Estimates, from a fitted model

# ML-estimated band gap [eV]; ML-estimated volume per atom [Å³ per atom]; ML-estimated thermal expansion coefficient [10⁻⁶ K⁻¹]
AgBS2 (I-42d): 3.45 16.20 9
Cu1.96Na0.04GeS3 (Cc): 1.60 18.61 10
Te0.7S0.3: 0.98 30.0 26
Cu10Zn2Bi4Te13: 0.49 26.0 13
Cd2.88Sr0.12Sb2: 0.27 28.2 20
Li0.97Tb0.03Cu3RuTe4: 0.76 23.2 14
Ca0.3Mg0.7O: 7.07 10.72 12
LiMnAl5H10N4O24: 3.63 9.58 16